Machine-learning estimates for materials that may not exist:

ML-r2SCAN meta-GGA run on Nb2 Tb3 Ti3 Zn11 (01-11) (space group No. 164) finished: electron work function = 3.66 eV